These calculated values have been blurred a little, so none is exact

compound; space group; system; theory; remark; result
alpha-Al2O3; R-3c; germanium at the aluminum position adjacent to zirconium at the aluminum position; approximate hybrid DFT (HSE06); "some electrons of Ge_Al–Zr_Al(-4) may be the host's own; Ge_Al–Zr_Al(-4) may not be converged; the host may rearrange around Ge_Al–Zr_Al(-4); some electrons of Ge_Al(-3) may be the host's own"; complex binding energy for (Ge_Al-Zr_Al)⁻⁴ formed from Ge_Al⁻³ + Zr_Al⁻¹ (energy cost of separating the pair) 1.1 eV
hexagonal GaN; -; aluminum at the gallium position adjacent to arsenic at the nitrogen position; approximate hybrid DFT (HSE06); -; ε(+2/+1) − Ev 0.46 eV
rhombohedral LaAlO3; -; copper diffusing interstitially, +2 charge state, unpaired electrons: 1; approximate DFT (r2SCAN); -; Em (3D) 2.2 eV
Si; Fd-3m; Cu migration by the interstitial mechanism, diamond-cubic, charge 0, unpaired electrons: 1; approximate DFT (r2SCAN); At the lowest form or the saddle a carrier is only weakly bound, and spreads over much of the supercell; Em (3D) 0.14 eV
bixbyite Sc2O3; -; beryllium diffusing interstitially, +2 charge state; approximate hybrid DFT (HSE06); -; Em (3D) 1.72 eV
ferroelectric orthorhombic HfO2; -; magnesium at the hafnium position adjacent to titanium at the hafnium position; approximate hybrid DFT (HSE06); Mg_Hf–Ti_Hf(-4) may not be converged; ε(-3/-4) − Ev 5.94 eV
bixbyite In2O3; Ia-3; carbon at the oxygen position adjacent to a missing oxygen atom; approximate hybrid DFT (HSE06); "C_O–v_O(+6) may not be converged; the host may rearrange around C_O–v_O(+4)"; ε(+6/+4) − Ev 1.29 eV
alpha-quartz SiO2; P3_221; carbon at the silicon position adjacent to magnesium at the silicon position; approximate hybrid DFT (HSE06); "the host may rearrange around C_Si–Mg_Si(+1); C_Si–Mg_Si can rearrange into a lower defect; the host may rearrange around Mg_Si(+1); a lower state of Mg_Si(+1) may be missing"; complex binding energy for (C_Si-Mg_Si)⁺¹ formed from C_Si⁰ + Mg_Si⁺¹ (energy cost of separating the pair) 1.35 eV
4H-SiC; -; fluorine at the carbon position adjacent to a missing carbon atom; approximate hybrid DFT (HSE06); -; complex binding energy for (F_C-V_C)⁺¹ formed from F_C⁺¹ + V_C⁰ (energy cost of separating the pair) 1.67 eV
2H-MoS2; P6_3/mmc; fluorine at the sulfur position adjacent to tungsten at the molybdenum position; approximate hybrid DFT (HSE06); -; complex binding energy for n-type limit, EF = Ec (energy cost of separating the pair) 0.24 eV
β-Si3N4; -; carbon at the nitrogen position adjacent to hafnium at the silicon position; approximate hybrid DFT (HSE06); -; ε(+1/0) − Ev 1.42 eV
BN; P63/mmc; Zr migration by the interstitial mechanism, hexagonal, charge +2, unpaired electrons: 2; approximate DFT (r2SCAN); -; energy barrier for migration within the (0 0 1) plane 0.84 eV
tetragonal SrTiO3; I4/mcm; magnesium at the titanium position adjacent to niobium at the titanium position; approximate hybrid DFT (HSE06); "sensitive to the host's soft mode; the perfect host can distort, which the reference lacks"; complex binding energy for (Mg_Ti-Nb_Ti)⁻¹ formed from Mg_Ti⁻² + Nb_Ti⁺¹ (energy cost of separating the pair) -0.29 eV
α-quartz GeO2; -; lithium diffusing interstitially, +1 charge state; approximate DFT (r2SCAN); -; migration barrier along [0 0 1] 0.41 eV
zircon-type ZrSiO4; -; potassium diffusing interstitially, +1 charge state; approximate DFT (r2SCAN); -; migration barrier along [0 0 1] 0.2 eV
monoclinic HfZrO4; Pc; gallium at the hafnium position adjacent to titanium at the hafnium position, ordered alloy; approximate hybrid DFT (HSE06); -; ε(-1/-2) − Ev 4.11 eV